Learned estimates of DFT results for possibly hypothetical materials (not calculations):

S2Sc9Se4Zn2 [P4mm]
functional: ML-DFT-r2SCAN
E_coh: 4.7 eV/atom

Mn2Ru5SiV2 [P4/mbm]
functional: ML-DFT-r2SCAN
unscreened Drude plasma energy: 3.0 eV

La4SSiTe2 [P2/m]
functional: ML-r2SCAN+rVV10
imaginary relative permittivity (2nk) at 633 nm: 6

La3Pd2Ru [P4/mmm]
functional: ML-DFT-r2SCAN
remark: probably metallic, and in good metals electrons carry most of the heat
amorphous limit of the lattice thermal conductivity: 0.43 W/m·K